- amorphous Si69Al19La12 oxide: ML-r²SCAN (remark: a learned potential made the glass) estimated energy gap including band tails 4.39 eV
- Ni5Si2B in I4/mcm, B and Si on each other's sites, charge: 0: ML-r²SCAN E_f (close antisite pair) 0.95 eV
- Zr3RuB7 in Cmcm, no. 63: ML-r²SCAN rigidity modulus 195 GPa
- CoRh2Ir8 in C2/m, no. 12, (101)-oriented surface: an ML model of the study of adsorption in HSE06 (starting from r2SCAN's structures) HSE06 ΔE_ads(H) -0.69 eV
- Sr0.5Pb0.5Hf0.5Ti0.5O3/PbSnO3 on KNbO3(001): an ML model of a dielectric-dependent hybrid + SOC (remark: this method failed a lab check) barrier height for electrons going from Sr0.5Pb0.5Hf0.5Ti0.5O3 to PbSnO3 -0.68 eV
- PtSnO4(CO2) in P6_3mc, no. 186: ML-r2SCAN+rVV10 E_f -1.18 eV per atom
- ordered Mg1.5Zn0.5UNi9Sb3 in P-4m2, no. 115: ML-r2SCAN+rVV10 bulk modulus B 147 GPa
- amorphous Al52P30W11Ta7: ML-r²SCAN (remark: a learned potential made the glass) energy of formation ΔE_f -0.23 eV per atom
- interface of Ga0.5625In0.4375As with Al0.625In0.375As on a (110) InP substrate: ML-HSE06 + SOC (remark: this method failed a lab check) barrier height for electrons going from In0.4375Ga0.5625As to In0.375Al0.625As 0.65 eV
- CoAl (110)/rock salt-structured MgO (110): ML-r2SCAN+rVV10 with HSE06 band edges electron Schottky barrier 2.89 eV
- TcSi3 on amorphous Al2O3: ML-r²SCAN (remark: a learned potential made the glass; this method failed a lab check) eWF 4.14 eV
- La3Hf3Ni4Ge8 in P-6m2, no. 187: ML-r²SCAN rigidity modulus 66 GPa